Properties predicted by machine learning for materials that may not exist (not calculations):

When YLuO3 (#62) is calculated with ML-HSEsol (remark: without LO-TO splitting), the highest-frequency Γ mode without LO–TO splitting is 661 1/cm. When the P-3m1 La2O3(0001)/F-43m TiCoSb(110) interface, fit 3 is calculated with ML-r2SCAN+rVV10 with HSE06 band edges, the barrier height for holes going from La2O3 to TiCoSb is -3.03 eV. When 1L-PtTe2 supported on Cd(10-10) is calculated with ML-r2SCAN+rVV10, the work per unit area to rigidly separate the interface is 0.52 J m-2. We ran ML-r2SCAN+rVV10 on B33C18N17H32 glass (at.%, 2.561 g/cc) (remark: a learned potential made the glass) and found that its formation energy per atom is -0.10 eV atom⁻¹.